Neural-network predictions for real and hypothetical materials (not simulated directly)

## monoclinic RbHfMg₆Zn₂AgTe₁₁ (#11)
ML-HSE06 results
E_form: -0.89 eV per atom

## rhombohedral LiMnAsS₃ (#161)
ML-r2SCAN results
E_form: -0.80 eV per atom